Estimated by a model fitted to DFT

CaIn2P2 (10-10) [P63/mmc]/InS (010) [Pnnm] | estimated r2SCAN+rVV10 | interfacial work of separation: 0.65 J/m2
Be (0001) on delafossite-structured PdCoO2 (01−11) | estimated r2SCAN+rVV10 (remark: this method has passed no lab check, and failed one on pairs that react) | interfacial work of separation: 3.52 J/m2
C (0001) [P63/mmc]/Ga2O3 (0001) [R-3c] | estimated r2SCAN+rVV10 (remark: this method failed a lab check: work of separation) | interfacial work of separation: 0.43 J/m2
Os (10-11) [P63/mmc]/ZnGeN2 (100) [Pna21] | estimated r2SCAN+rVV10 (remark: this method failed a lab check: work of separation) | interfacial work of separation: 3.31 J/m2